* amorphous Co75Hf16Mo9: ML-r²SCAN (remark: a learned potential made the glass) density 10.57 g/cm³
* amorphous Te49Zr25Cu16Hf10 oxide: ML-r²SCAN+rVV10 (remark: a learned potential made the glass) density 5.72 g/cm³
* amorphous Hf9Te91: ML-r²SCAN+rVV10 (remark: a learned potential made the glass) density 5.89 g/cm³
* melt-quenched amorphous (Y₂O₃)₀.₃₉₆(HfO₂)₀.₅₆₁(Al₂O₃)₀.₀₄₃: ML-r²SCAN+rVV10 (remark: a learned potential made the glass) density 6.81 g/cm³
* amorphous Si23Ge15S51Te11: ML-r²SCAN+rVV10 (remark: a learned potential made the glass) density 2.72 g/cm³
* amorphous Sn59Te33Ti8 oxide: ML-r²SCAN+rVV10 (remark: a learned potential made the glass) density 5.91 g/cm³
* melt-quenched amorphous B₀.₅₆Si₀.₄₄O₀.₇₀₅N₀.₆₇₇: ML-r²SCAN+rVV10 (remark: a learned potential made the glass) density 2.24 g/cm³
* melt-quenched amorphous Hf₃₁N₆₉ (at.%): ML-r²SCAN (remark: a learned potential made the glass) density 9.29 g/cm³
* melt-quenched amorphous (Al₂O₃)₀.₅₆₂(SiO₂)₀.₂₈₁(TiO₂)₀.₁₅₆: ML-r²SCAN+rVV10 (remark: a learned potential made the glass) density 3.09 g/cm³
* melt-quenched amorphous Si₈Sb₅₀S₄₂ (at.%): ML-r²SCAN+rVV10 (remark: a learned potential made the glass) density 4.34 g/cm³
* amorphous Mg77Bi23 oxide: ML-r²SCAN+rVV10 (remark: a learned potential made the glass) density 5.02 g/cm³
* amorphous Al58B42 oxynitride with 38% N: ML-r²SCAN+rVV10 (remark: a learned potential made the glass) density 2.72 g/cm³
* amorphous B65As22Al13 oxide: ML-r²SCAN+rVV10 (remark: a learned potential made the glass) density 2.49 g/cm³
* melt-quenched amorphous Si₀.₈₉Zn₀.₁₁O₁.₆₄₆N₀.₁₆₃: ML-r²SCAN+rVV10 (remark: a learned potential made the glass) density 2.51 g/cm³
* a-Mg₄₂Ti₂₂Zr₁₅B₂₁ (at.%): ML-r²SCAN (remark: a learned potential made the glass) density 3.40 g/cm³
* melt-quenched amorphous (SiO₂)₀.₇₃₇(B₂O₃)₀.₀₈₄(TiO₂)₀.₁₄₅(Al₂O₃)₀.₀₃₄: ML-r²SCAN+rVV10 (remark: a learned potential made the glass) density 2.31 g/cm³
* amorphous Ge38Ba62: ML-r²SCAN+rVV10 (remark: a learned potential made the glass) density 4.87 g/cm³
* amorphous B71Bi29: ML-r²SCAN (remark: a learned potential made the glass) density 7.06 g/cm³
* melt-quenched amorphous (TiO₂)₀.₄₅(HfO₂)₀.₃₉(ZnO)₀.₁₆: ML-r²SCAN+rVV10 (remark: a learned potential made the glass) density 6.59 g/cm³
* melt-quenched amorphous Ge₁₆Si₆₁Te₂₃ (at.%): ML-r²SCAN+rVV10 (remark: a learned potential made the glass) density 3.96 g/cm³
* amorphous Zr77Ta17La6 oxide: ML-r²SCAN+rVV10 (remark: a learned potential made the glass) density 6.09 g/cm³
* melt-quenched amorphous Ge₃₄Te₃₇Se₂₉ (at.%): ML-r²SCAN+rVV10 (remark: a learned potential made the glass) density 4.93 g/cm³
* melt-quenched amorphous Si₁₅Sb₄₃S₄₂ (at.%): ML-r²SCAN+rVV10 (remark: a learned potential made the glass) density 3.94 g/cm³
* a-Au₅₀Fe₃₀B₂₀: ML-r²SCAN (remark: a learned potential made the glass) density 12.85 g/cm³